Surrogate-model predictions

We ran surrogate r²SCAN+rVV10 on Fe (110) on a layered boron nitride-type BN (0001) substrate (remark: this method failed its lab check) and found that its work of separation is 0.8 J m-2.
We ran surrogate r²SCAN+rVV10 on fcc Au (111)/cubic SrMg (111) and found that its work of separation is 2.52 J m-2.
We ran surrogate r²SCAN+rVV10 on Cmc21 MoP2(010) on Fd-3m LaMg2(100) and found that its work of separation is 2.59 J m-2.
When Cmcm BaPdS2(010) on P42/mnm MgF2(101) is calculated with surrogate r²SCAN+rVV10, the work of separation is 0.42 J m-2.
When Pm-3m ScPt3(111) on P-62m Pd2Si(11-21) is calculated with surrogate r²SCAN+rVV10, the work of separation is 3.51 J m-2.
When orthorhombic CaCl2 (010)/tetragonal Zr3GeO8 (001) is calculated with surrogate r²SCAN+rVV10, the work of separation is 0.58 J m-2.
When rhombohedral Sb (0001)/hexagonal C (0001) is calculated with surrogate r²SCAN+rVV10, the work of separation is 0.25 J m-2.
We ran surrogate r²SCAN+rVV10 on C49 ZrSi2 (010)/L-Mg2NF (001) (remark: this method failed a lab check: work of separation) and found that its work of separation is 1.35 J m-2.
When cubic CoSi2 (111)/rock-salt LaBi (100) is calculated with surrogate r²SCAN+rVV10, the work of separation is 1.54 J m-2.
We ran surrogate r²SCAN+rVV10 on Sc(0001) on TiSi2(010) (C54 structure) (remark: this method has passed no lab check, and failed one on pairs that react) and found that its work of separation is 3.36 J m-2.
When rutile IrO2 (100)/trigonal PtSe2 (0001) is calculated with surrogate r²SCAN+rVV10, the work of separation is 0.69 J m-2.
We ran surrogate r²SCAN+rVV10 on fluorite-type PrH2 (111)/cubic NaCl (100) (remark: this method failed a lab check: work of separation) and found that its work of separation is 0.23 J m-2.
When CuZn(110) on S-ended Ti2SC(0001) (211 MAX structure) is calculated with surrogate r²SCAN+rVV10 (remark: this method has passed no lab check, and failed one on pairs that react), the work of separation is 1.4 J m-2.
When cubic Ir (111)/cubic LaS (100) is calculated with surrogate r²SCAN+rVV10, the work of separation is 2.83 J m-2.
When CrB-type TaB (010)/B27-TiB (101) is calculated with surrogate r²SCAN+rVV10, the work of separation is 5.01 J m-2.
When tetragonal Nb21S8 (100)/tetragonal Sr4As2O (001) is calculated with surrogate r²SCAN+rVV10 (remark: this method failed a lab check: work of separation), the work of separation is 1.14 J m-2.
When hexagonal Mg (10-10)/antifluorite K2S (111) is calculated with surrogate r²SCAN+rVV10 (remark: this method failed a lab check: work of separation), the work of separation is 0.39 J m-2.
When tetragonal V5Si3 (100)/δ-NbN (100) is calculated with surrogate r²SCAN+rVV10, the work of separation is 3.13 J m-2.
When I4/mmm TiAl3(001) on P-6m2 WC(10-10) is calculated with surrogate r²SCAN+rVV10, the work of separation is 4.46 J m-2.
We ran surrogate r²SCAN+rVV10 on cubic LaSe (100)/tetragonal AgLaOS (102) (remark: this method failed a lab check: work of separation) and found that its work of separation is 0.94 J m-2.
We ran surrogate r²SCAN+rVV10 on β-Mo2N (001)/trigonal CdAs2O6 (10-12) (remark: this method failed a lab check: work of separation) and found that its work of separation is 2.25 J m-2.
We ran surrogate r²SCAN+rVV10 on hexagonal MoN (10-10)/tetragonal ZrS (001) and found that its work of separation is 1.25 J m-2.
We ran surrogate r²SCAN+rVV10 on tetragonal W5Si3 (100)/bcc Nb (110) and found that its work of separation is 3.55 J m-2.
We ran surrogate r²SCAN+rVV10 on cubic LaRu2 (110)/hexagonal Ta2AlC (0001) and found that its work of separation is 4.8 J m-2.